ML-DFT-r2SCAN gives amorphous B₅₃Fe₃₉Nb₈ (remark: a learned potential made the glass; the modulus is about 15% above a fully relaxed glass's) a Young's modulus (Y) of 243 GPa.
an ML model of the study of a defect (r²SCAN, against HSE06's band edges) gives a fluorine dopant on an oxygen site in monoclinic Sm₂MgPdO₆ in P2₁/c (remark: further charges may be stable) a defect formation energy (DFE) with E_F at the center of the band gap, under defect-favoring growth conditions of 1.13 eV.
ML-HSE06 + SOC gives the In₀.₄₃₇₅Al₀.₅₆₂₅As₀.₃₇₅P₀.₆₂₅/InAs interface, pseudomorphic on GaAs₀.₃₁₂₅Sb₀.₆₈₇₅(001) (remark: this method failed a lab check) a ΔE_c (InAs relative to In₀.₄₃₇₅Al₀.₅₆₂₅As₀.₃₇₅P₀.₆₂₅) of -0.86 eV.
ML-DFT-r2SCAN gives CrNAl12 in Amm2 a rigidity modulus of 56 GPa.
ML-DFT-r2SCAN predicts that triclinic Hf₂Pt₄Ta₂O₁₃ in P1 has a bulk elastic modulus of 190 GPa.
ML-DFT-r2SCAN gives amorphous Cu₅₈Zr₂₃B₁₉ (remark: a learned potential made the glass; the modulus is about 15% above a fully relaxed glass's) a Young's modulus (Y) of 113 GPa.
ML-DFT-r2SCAN predicts that monoclinic AlAg₂Au₅ in C2/m has a rigidity modulus of 26.1 GPa.
ML-r²SCANh gives trigonal Sc₂MoO₆ in P321 a ΔE_f of -3.07 eV per atom.